# Learned estimates of DFT results for known or invented materials

MgTa2O6 in P42/mnm, interstitial Mg, in the growth that favours it most
functional: ML-r2SCAN with HSE06 band edges
remark: further charges may be stable
formation energy with Fermi level in mid gap: -1.46 eV

NiV8O21 in P-1, W_V
functional: an ML model of the study of a defect (r2SCAN, against HSE06's band edges)
remark: further charges may be stable
defect's formation energy in mid-gap, under the growth that favours it: -0.55 eV